Machine-learning estimates, not calculations

Fm-3m PaAs (100) with a Fm-3m silver (111) overlayer / surrogate r2SCAN+rVV10 / work per unit area to separate the interface into two free surfaces: 1.68 J/m²
Fm-3m calcium oxide (100) with a Pnma chrome carbide (001) overlayer / surrogate r2SCAN+rVV10 (remark: this method failed a lab check: work of separation) / work per unit area to separate the interface into two free surfaces: 1.19 J/m²
ruthenium (0001)/TiO2-ended barium titanate (001) (cubic perovskite type) interface / surrogate r2SCAN+rVV10 (remark: this method failed a lab check: a work of adhesion's change between two substrates) / reversible work per unit area to separate the interface into two free surfaces: 2.25 J/m²
R-3m molybdenum diboride (01-12) with a Fm-3m actinium (100) overlayer / surrogate r2SCAN+rVV10 / work per unit area to separate the interface into two free surfaces: 2.66 J/m²
calcium (111)/ditantalum silicide (112) (CuAl2 type) interface / surrogate r2SCAN+rVV10 (remark: this method has passed no lab check, and failed one on pairs that react) / reversible work per unit area to separate the interface into two free surfaces: 2.31 J/m²
Pnma YAlO3(100) on R-3c LaAlO3(11-20) / surrogate r2SCAN+rVV10 / work per unit area to separate the interface into two free surfaces: 3.77 J/m²
Pm-3m lead titanate (110) with a Pnma strontium metatantalate (100) overlayer / surrogate r2SCAN+rVV10 / work per unit area to separate the interface into two free surfaces: 2.47 J/m²
4H silicon carbide (0001)B with a F-43m gallium nitride (111)B overlayer / surrogate r2SCAN+rVV10 / work per unit area to separate the interface into two free surfaces: 4.02 J/m²